ML estimates for possibly hypothetical materials.

We ran ML-r2SCAN on the (110) surface plane of Fe$_{2}$SiS (space group No. 123) and found that its adsorption energy of H by r2SCAN is -0.28 eV.
We ran an ML model of the study of adsorption in HSE06+D4 (starting from r²SCAN's structures) on the (0001) surface of Ti3InC2 (space group P63/mmc) and found that its adsorption energy of OH by HSE06+D4 is -3.04 eV.
When the (112) surface plane of ZrTi$_{2}$Sb$_{3}$ (space group No. 26) is calculated with ML-RPBE, the adsorption energy of N by RPBE is -1.69 eV.
When the (10-10) surface of PtSn (space group P63/mmc) is calculated with ML-RPBE, the adsorption energy of CO by RPBE is -0.34 eV.
We ran an ML model of the study of adsorption in HSE06+D4 (starting from r²SCAN's structures) on the (010) surface plane of YMg$_{14}$Bi (space group No. 38) and found that its adsorption energy of H by HSE06+D4 is -0.43 eV.
When the (011) surface plane of NbInSi (space group No. 63) is calculated with ML-RPBE, the adsorption energy of C by RPBE is 2.27 eV.
When the (101) surface of LaAgSn (space group Pnma) is calculated with ML-RPBE, the adsorption energy of H by RPBE is -0.40 eV.
When the (101) surface plane of Ti$_{4}$CrSi$_{3}$ (space group No. 140) is calculated with ML-RPBE, the adsorption energy of H by RPBE is -1.02 eV.
When the (001) surface plane of GaRu$_{2}$Co$_{2}$B (space group No. 35) is calculated with ML-RPBE, the adsorption energy of O by RPBE is -0.04 eV.
When the (10$\bar{1}$1) surface plane of Ti$_{4}$C$_{2}$S (space group No. 143) is calculated with ML-RPBE, the adsorption energy of O by RPBE is -2.87 eV.
We ran an ML model of the study of adsorption in HSE06+D4 (starting from r²SCAN's structures) on the (010) surface plane of La$_{2}$Sc$_{3}$Ni$_{5}$ (space group No. 59) and found that its adsorption energy of O by HSE06+D4 is -2.70 eV.
We ran ML-r2SCAN on the (001) surface plane of CoCuNi$_{3}$Se (space group No. 139) and found that its adsorption energy of N by r2SCAN is 2.19 eV.
When the (201) surface plane of Mo$_{2}$CoB$_{2}$ (space group No. 127) is calculated with ML-r2SCAN, the adsorption energy of H by r2SCAN is -0.83 eV.
We ran an ML model of the study of adsorption in HSE06+D4 (starting from r²SCAN's structures) on the (001) surface of Sn4Cu5Ag (space group P21/m) and found that its adsorption energy of CO by HSE06+D4 is -0.53 eV.
We ran ML-RPBE on the (112) surface of Ni5InGe4 (space group P4/mmm) and found that its adsorption energy of N by RPBE is 0.89 eV.
We ran ML-RPBE on the (10-1) surface of Ag2ZnGa5 (space group C2/m) and found that its adsorption energy of H by RPBE is 0.41 eV.